formula & theory & remark & density (d) [g/cm³] \\
\hline
melt-quenched amorphous zinc zirconium tantalum titanium oxide (Zn$_{0.4}$Zr$_{0.24}$Ta$_{0.19}$Ti$_{0.17}$O$_{1.695}$) & ML-r²SCAN+rVV10 & a learned potential made the glass & 5.98 \\
melt-quenched amorphous silicon aluminum calcium oxide (Si$_{0.6}$Al$_{0.34}$Ca$_{0.06}$O$_{1.77}$) & ML-r²SCAN+rVV10 & a learned potential made the glass & 2.47 \\
melt-quenched amorphous scandium lanthanum niobium silicon oxide (Sc$_{0.4}$La$_{0.39}$Nb$_{0.16}$Si$_{0.05}$O$_{1.685}$) & ML-r²SCAN+rVV10 & a learned potential made the glass & 5.12 \\
melt-quenched amorphous (In$_{0.71}$La$_{0.24}$Ga$_{0.05}$)$_{2}$O$_{3}$ & ML-r²SCAN+rVV10 & a learned potential made the glass & 6.60 \\
melt-quenched amorphous yttrium lanthanum lead oxide (Y$_{0.58}$La$_{0.36}$Pb$_{0.06}$O$_{1.47}$) & ML-r²SCAN+rVV10 & a learned potential made the glass & 5.77 \\
amorphous La48Mg38B14 oxide & ML-r²SCAN+rVV10 & a learned potential made the glass & 5.03 \\
melt-quenched amorphous Si-Ta-As (44 at.% Ta and 10 at.% As, balance Si) & ML-r²SCAN+rVV10 & a learned potential made the glass & 10.31 \\
a-Co-Nb-Ta-Fe (10 at.% Nb, 6 at.% Ta and 6 at.% Fe, balance Co) & ML-r2SCAN meta-GGA & a learned potential made the glass & 9.60 \\
melt-quenched amorphous tantalum zirconium lanthanum oxide (Ta$_{0.59}$Zr$_{0.29}$La$_{0.12}$O$_{2.235}$) & ML-r²SCAN+rVV10 & a learned potential made the glass & 7.07 \\
amorphous Zr37Mg36Ba16Ta11 oxynitride with 28% N & ML-r²SCAN+rVV10 & a learned potential made the glass & 5.24 \\
a-Mo-B-Ta (20 at.% B and 17 at.% Ta, balance Mo) & ML-r2SCAN meta-GGA & a learned potential made the glass & 10.76 \\
a-Ni-Mo (33 at.% Mo, balance Ni) & ML-r2SCAN meta-GGA & a learned potential made the glass & 9.62 \\
a-Bi$_{3}$Si & ML-r²SCAN+rVV10 & a learned potential made the glass & 6.80 \\
amorphous B54Y19Ti14Mg13 oxide & ML-r²SCAN+rVV10 & a learned potential made the glass & 3.28 \\
amorphous Zr82Mg12Mo3Y3 oxide & ML-r²SCAN+rVV10 & a learned potential made the glass & 5.32 \\
melt-quenched amorphous silicon yttrium tin oxide (Si$_{0.53}$Y$_{0.34}$Sn$_{0.13}$O$_{1.83}$) & ML-r²SCAN+rVV10 & a learned potential made the glass & 3.95 \\
melt-quenched amorphous SiSe$_{4}$ & ML-r²SCAN+rVV10 & a learned potential made the glass & 3.67 \\
melt-quenched amorphous zirconium aluminum niobium yttrium oxide (Zr$_{0.46}$Al$_{0.22}$Nb$_{0.2}$Y$_{0.12}$O$_{1.93}$) & ML-r²SCAN+rVV10 & a learned potential made the glass & 4.94 \\
amorphous Al37Se29S34 & ML-r²SCAN+rVV10 & a learned potential made the glass & 3.17 \\
amorphous Ta74Ge13Ti9Nb4 oxide & ML-r²SCAN+rVV10 & a learned potential made the glass & 6.69 \\
melt-quenched amorphous Se-Sb-La (19 at.% Sb and 18 at.% La, balance Se) & ML-r²SCAN+rVV10 & a learned potential made the glass & 5.45 \\
amorphous Ti66Co34 oxide & ML-r²SCAN+rVV10 & a learned potential made the glass & 4.34 \\
melt-quenched amorphous tellurium silicon indium oxide (Te$_{0.7}$Si$_{0.18}$In$_{0.12}$O$_{1.94}$) & ML-r²SCAN+rVV10 & a learned potential made the glass & 5.16 \\
melt-quenched amorphous Se-Sb (26 at.% Sb, balance Se) & ML-r²SCAN+rVV10 & a learned potential made the glass & 4.94 \\
amorphous Ge28Ag22Sb8Te42 & ML-r²SCAN+rVV10 & a learned potential made the glass & 6.37 \\
melt-quenched amorphous Si-In-O (cation ratio Si:In = 86:14) & ML-r²SCAN+rVV10 & a learned potential made the glass & 2.75 \\
melt-quenched amorphous Te-Ge-S (32 at.% Ge and 11 at.% S, balance Te) & ML-r²SCAN+rVV10 & a learned potential made the glass & 5.06 \\
amorphous Al75Si25 oxynitride with 47% N & ML-r²SCAN+rVV10 & a learned potential made the glass & 3.06 \\
amorphous Fe72B22Ta6 & ML-r2SCAN meta-GGA & a learned potential made the glass & 8.27 \\
melt-quenched amorphous Sb-S-Ge-Te (24 at.% S, 7 at.% Ge and 4 at.% Te, balance Sb) & ML-r²SCAN+rVV10 & a learned potential made the glass & 5.35 \\
amorphous Al69Mo17Si14 oxide & ML-r²SCAN+rVV10 & a learned potential made the glass & 3.60 \\
amorphous Na53B26Ti21 oxynitride with 64% N & ML-r²SCAN+rVV10 & a learned potential made the glass & 2.75 \\